Surrogate-model predictions

- PrMg₂(110) [Fd3̄m] on top of AgGaSe₂(101) [I4̄2d]: ML-estimated r2SCAN+rVV10 (remark: this method failed a lab check: work of separation) interfacial work of separation 2.03 J m⁻²
- TiW(110) [Fd3̄m] [bcc (110)] on top of TiIr₃(110) [Pm3̄m]: ML-estimated r2SCAN+rVV10 interfacial work of separation 5.77 J m⁻²
- P6/mmm SrPd5(11-21) on Pm-3m LuMg(111): ML-estimated r2SCAN+rVV10 interfacial work of separation 3.88 J m⁻²
- ZrO₂(001) (tetragonal zirconia structure)–Sb(0001) interface: ML-estimated r2SCAN+rVV10 (remark: this method failed a lab check: a work of adhesion's change between two substrates) interfacial work of separation 0.35 J m⁻²
- HfMo₂(110) [Fd3̄m] on top of NbRh₃(100) [Pm3̄m]: ML-estimated r2SCAN+rVV10 interfacial work of separation 5.03 J m⁻²
- Ni₃Sn₄(100) [C2/m] on top of Th(100) [Fm3̄m]: ML-estimated r2SCAN+rVV10 interfacial work of separation 3.37 J m⁻²
- P4/mmm TiAl(001) on I4/mcm CsN3(110): ML-estimated r2SCAN+rVV10 (remark: this method failed a lab check: work of separation) interfacial work of separation 0.3 J m⁻²
- P213 FeSi(100) on Fm-3m PbS(100): ML-estimated r2SCAN+rVV10 interfacial work of separation 1.9 J m⁻²
- BaMg₂Sb₂(101̄1) [P3̄m1] on top of Li₃Sb(100) [Fm3̄m]: ML-estimated r2SCAN+rVV10 interfacial work of separation 0.95 J m⁻²
- NaTaO₃(120) (orthorhombic perovskite structure)–Na(110) interface: ML-estimated r2SCAN+rVV10 (remark: this method failed a lab check: a work of adhesion's change between two substrates) interfacial work of separation 0.71 J m⁻²
- Ag₃Sn(001) [Pmmn] on top of RhSi(111) [P2₁3]: ML-estimated r2SCAN+rVV10 interfacial work of separation 2.33 J m⁻²
- P4/mbm Hf3Si2(100) on Fm-3m NbN(100): ML-estimated r2SCAN+rVV10 interfacial work of separation 2.92 J m⁻²